Estimates, from a fitted model

# ML-estimated electrical resistivity [μΩ cm]; ML-estimated compression modulus [GPa]; ML-estimated formation enthalpy [eV/atom]; ML-estimated shear modulus [GPa]; ML-estimated Debye temperature θ_D [K]
Nb4NC3 is 37.6, 305, -0.84, 192, 712
Fe0.7Cr0.3 is 82, 172, 0.05, 93, 484
Fe2SrPN (Cmcm, #63) is 100, 100, -0.78, 71, 412
TmNi6Ge6 is 56, 150, -0.44, 71, 393
Rh1.08Ge0.92Si0.08 is 104, 170, -0.57, 70, 345
Sn3IrNd is 49.7, 92, -0.66, 37.2, 230
CuCo2Se4 is 272, 100, -0.38, 30.8, 254
Au6Ga4Al12Eu5 is 37.5, 74, -0.63, 40.7, 275
Ga2V3C is 64, 176, -0.45, 96, 475
LuP2Os3 is 139, 242, -0.60, 93, 298
Si3Ni is 36.9, 129, -0.21, 66, 542
TmP is 55, 99, -1.74, 66, 345
LuGa is 70, 77, -0.67, 44.5, 259
Mg2Pd2Ca is 10.6, 66, -0.59, 26.0, 273
La3P is 117, 45.1, -0.88, 26.4, 200
Cr2GePt is 302, 165, -0.28, 54, 288